Approximate values: calculated results with some random noise added.

For the migration energy in the (0 0 1) plane for S migration by the vacancy mechanism in La2O3 (P-3m1, hexagonal, on O's site, paired with a vacancy of O, charge +2), the approximate HSE06 value is 1.47 eV.
For the migration energy in the (0 0 1) plane for Ta_i migration in YOF (R-3m, rhombohedral, q = +5) (remark: In r2SCAN a form with the displaced host atom further from the guest, or the host further rearranged, lies up to 0.3 eV below the lowest compact form; In r2SCAN the search met a form with two or more host atoms on other elements' sites, 3.6 eV under the path's top; The r2SCAN search in 96 sites also met a path whose top is at only about 2.0 eV), the approximate HSE06 value is about 3.10 eV.
With exchange and correlation described by approximate HSE06, the migration energy along [0 1 0] for Zr_i migration in YF3 (Pnma, orthorhombic, q = +4) (remark: The lowest form's or the saddle's largest moves, in the smaller cell and then in HSE06, add up to over 0.8 Å, so HSE06's value is less sure) is 1.4 eV.
The short answer is that the approximate HSE06 migration energy in the (0 0 1) plane for vacancy-assisted diffusion of substitutional N on S sites in WS2 (P63/mmc, bulk 2H, q = -1) is 3.3 eV.
For vacancy-assisted diffusion of substitutional La on Al sites in AlAs (F-43m, zinc-blende, q = -3), we find the approximate r2SCAN three-dimensional migration energy to be 2.33 eV.
The table lists the approximate HSE06 migration energy in the (0 0 1) plane for Co_i migration in SiC (P63mc, 4H, q = 0, unpaired electrons: 1) as 1.45 eV.
For Cu migration by the interstitial mechanism in ZrO2 (P21/c, monoclinic, charge +1), the migration energy in the (1 0 0) plane expected from approximate r2SCAN is about 2.20 eV.
Based on approximate r2SCAN, the three-dimensional migration energy for vacancy-assisted diffusion of substitutional Zn on Sc sites in Sc2O3 (Ia-3, bixbyite, q = -4) (remark: The guest and the vacancy have formal charges of one sign, so they may repel, and be kept together only by the definition) is estimated at about 1.74 eV.
